Calculated results with some random noise added

Compound	Space group	System	Method	Remark	Result
bixbyite Y2O3	-	nearest-neighbor pair of substitutional germanium on the yttrium sublattice and calcium at an yttrium site	approximate HSE06	some electrons of Ca_Y–Ge_Y(-3) may be the host's own; some electrons of Ge_Y(-2) may be the host's own	defect-pair binding energy for Ca_Y(-1) + Ge_Y(-2) → Ca_Y–Ge_Y(-3) -0.5 eV
silicon	-	Al on Si's site next to Al on Si's site	approximate HSE06	-	binding energy of the 0 complex 0.71 eV
wurtzite GaN	P63mc	nearest-neighbor pair of a Fe atom occupying a Ga site and Be on the Ga site	approximate HSE06	-	reaction energy gain for Be_Ga(-1) + Fe_Ga(-1) → Be_Ga–Fe_Ga(-2) -0.31 eV
SiGe, ordered as zinc blende (the real alloy is random)	-	nearest-neighbour configuration of the P-on-Ge substitution and the H interstitial	approximate HSE06	-	binding energy (positive if they attract) (P_Ge(+1) + H_i(-1) → P_Ge–H_i(0)) 0.55 eV
4H-SiC	-	Cl_C-Sc_Si pair	approximate HSE06	-	binding energy (positive if they attract) (Cl_C(-1) + Sc_Si(-1) → Cl_C–Sc_Si(-2)) 0.87 eV
HfZrO4	Pc	Al atom occupying a Zr site paired with Ti at a Hf site, an ordered alloy	approximate HSE06	-	binding energy (positive if they attract) (Fermi level at the conduction band's bottom) -0.23 eV
monoclinic HfO2	-	Si on Hf's site next to interstitial F	approximate HSE06	Si_Hf–F_i can rearrange into a lower defect; F_i can rearrange into a lower defect	Fermi-level-dependent binding energy at mid-gap 0.49 eV
β-Ga2O3	-	In at a Ga site next to N replacing an O atom	approximate HSE06	In_Ga–N_O(+4) can rearrange into a lower defect; In_Ga–N_O(+4) has rearranged away from the named sites; In_Ga–N_O(+4) may not be converged; the host may rearrange around In_Ga–N_O(+4)	binding energy of the +4 complex -1.39 eV
β-Si3N4	-	nearest-neighbor pair of Ge on the Si site and C substituting for Si	approximate HSE06	the host may rearrange around C_Si–Ge_Si(-4); some electrons of C_Si–Ge_Si(-4) may be the host's own; C_Si–Ge_Si(-4) may not be converged	complex binding energy for total charge -4 -0.23 eV
wurtzite AlN	-	Ca on Al's site next to Mg on Al's site	approximate HSE06	-	binding energy (positive if they attract) (between neutral defects) 0.92 eV
α-Al2O3	-	Ge on Al's site next to Mg on Al's site	approximate HSE06	-	charge-neutral pair binding energy 5.52 eV
litharge-type SnO	-	N_O-V_O complex	approximate HSE06	-	binding energy with the Fermi level at mid-gap 0.95 eV
α-quartz SiO2	-	complex of As on the Si site and a H interstitial	approximate HSE06	As_Si–H_i(+2) is lower with its parts further apart	binding energy with the Fermi level at the valence band's top -1.64 eV
hexagonal BN	-	C on B's site next to N on B's site	approximate HSE06	-	binding energy (positive if they attract) (C_B(+1) + N_B(+1) → C_B–N_B(+2)) -2.17 eV
bixbyite Sc2O3	-	complex of N at a site normally held by O and a single Si atom replacing Sc at nearest-neighbour separation	approximate HSE06	N_O–Si_Sc(+6) may not be converged; the host may rearrange around N_O–Si_Sc(+6)	association energy for N_O(+4) + Si_Sc(+1) + h⁺ → N_O–Si_Sc(+6) 1.18 eV
zinc-blende InP	F-43m	Sn on the In site beside Sn at an In site	approximate HSE06	-	charge-neutral pair binding energy -0.04 eV